Calculated results with some random noise added

Compound & System & Theory & Pair binding energy for a Fermi level at the conduction band's bottom [eV] \\
\hline
4H-SiC & S_C substitution beside Ga replacing a Si atom & approximate HSE06 & 0.3 \\